{"formula": "Zr4Ti3Si2O18", "sg": "C2/m", "case": "temperature: 300", "xc": "ML-r2SCAN+rVV10", "isotopically pure average lattice thermal conductivity at 300 K (r2SCAN, BTE) [W m⁻¹ K⁻¹]": 5}
{"formula": "strontium pyrovanadate (Sr2V2O7)", "sg": "C2/m, no. 12", "case": "fluorine incorporated on the oxygen sublattice, at the defect's most favorable μ limit", "xc": "ML-r2SCAN with HSE06 band edges", "remark": "further charges may be stable", "formation energy ΔEf with the Fermi level at the center of the bandgap [eV]": 0.4}
{"formula": "VP deposited on Si(110)", "xc": "ML-r2SCAN with HSE06 band edges", "remark": "this method failed a lab check", "electron Schottky barrier [eV]": 0.5}
{"formula": "HfZr gate electrode on a-Al2O3", "xc": "ML-r2SCAN meta-GGA", "remark": "a learned potential made the glass", "work of separation W_sep without relaxation [J/m2]": 3.8}
{"formula": "Zn3Ta2N3", "sg": "R-3m", "case": "neutral Zn vacancy, Zn-rich", "xc": "ML-r2SCAN meta-GGA", "E_f [eV]": 0.5}
{"formula": "Ag2Mg2Sc3", "sg": "Cmmm, no. 65", "case": "(1 0 0) slab", "xc": "ML-r2SCAN meta-GGA", "surface formation energy [J/m2]": 1.1}
{"formula": "Zr(0001) in contact with ZrO2(110) (polar orthorhombic hafnia structure)", "xc": "ML-r2SCAN+rVV10 with HSE06 band edges", "electron Schottky barrier [eV]": 1.1}
{"formula": "HfAl3 deposited on AlSb(110)", "xc": "ML-r2SCAN with HSE06 band edges", "remark": "this method failed a lab check", "electron Schottky barrier [eV]": 0.9}
{"formula": "HfO2", "sg": "P21/c", "case": "Ru on Hf's site, in the growth that favours it most", "xc": "ML-r2SCAN with HSE06 band edges", "remark": "further charges may be stable", "formation energy ΔEf with the Fermi level at the center of the bandgap [eV]": 1.6}
{"formula": "amorphous Ni57B43 oxynitride with 34% N", "xc": "ML-r2SCAN with HSE06's shift", "remark": "a learned potential made the glass; this method failed a lab check", "predicted Tauc band gap [eV]": 3.6}
{"formula": "melt-quenched amorphous Ta0.85P0.11B0.04OxNy (N/(N+O) = 0.69)", "xc": "ML-r2SCAN+rVV10", "remark": "a learned potential made the glass", "mass density [g/cm3]": 8.5}
{"formula": "CaF6LuNa", "sg": "Imm2, no. 44", "xc": "ML-HSE06 hybrid DFT", "high-frequency dielectric constant": 2.1}
{"formula": "O6SbSr2Y", "sg": "P21/c, no. 14", "case": "magnesium incorporated on the yttrium sublattice", "xc": "ML-r2SCAN with HSE06 band edges", "remark": "further charges may be stable", "transition level ε(0/-) measured from the VBM [eV]": 1.2}
{"formula": "amorphous Ti89Bi11 oxide", "xc": "ML-r2SCAN+rVV10", "remark": "a learned potential made the glass", "mass density [g/cm3]": 4.6}
{"formula": "monolayer WSSe (Se side down) on Ru(10-10)", "xc": "ML-r2SCAN+rVV10 with HSE06 band edges", "remark": "this method failed a lab check", "electron Schottky barrier [eV]": 1.0}
{"formula": "LaNaOSe", "sg": "P4/nmm, no. 129", "case": "temperature: 300 K", "xc": "ML-r2SCAN meta-GGA", "isotopically pure lattice thermal conductivity [W m⁻¹ K⁻¹]": 5}
{"formula": "H10N4O10S", "sg": "R3m, no. 160", "xc": "ML-r2SCAN+rVV10", "average electron effective mass [m0]": 9}
{"formula": "Ir(111) in contact with Si3N4(10−10) (β-silicon nitride structure)", "xc": "ML-r2SCAN+rVV10", "remark": "this method failed a lab check", "work of separation W_sep [J/m2]": 2.4}
{"formula": "BaCaCuH5", "sg": "Ama2, no. 40", "xc": "ML-r2SCAN+rVV10", "average electron effective mass [m0]": 0.7}
{"formula": "AgBaCuGeS4", "sg": "P21, no. 4", "xc": "ML-r2SCAN and r2SCAN+rVV10", "εs": 11}
{"formula": "RbNb3O6(SO3)2", "sg": "Pbcm", "xc": "ML-r2SCAN meta-GGA", "E_f [eV atom⁻¹]": -2.3}
{"formula": "Al3InO11Pt2Sn", "sg": "P63mc, no. 186", "case": "temperature: 300", "xc": "ML-r2SCAN meta-GGA", "isotopically pure average lattice thermal conductivity at 300 K (r2SCAN, BTE) [W m⁻¹ K⁻¹]": 13}
{"formula": "Mg3S4Sn", "sg": "Pmm2, no. 25", "xc": "ML-r2SCAN+rVV10", "predicted band gap [eV]": 1.0}
{"formula": "CaSn0.5Ti0.5O3–LaAl0.5Sc0.5O3 heterointerface, strained to CaTi0.75Ge0.25O3 (001)", "xc": "an ML model of a dielectric-dependent hybrid with spin–orbit coupling", "remark": "this method failed a lab check", "conduction band offset ΔEc (positive if lower in CaSn0.5Ti0.5O3) [eV]": 1.5}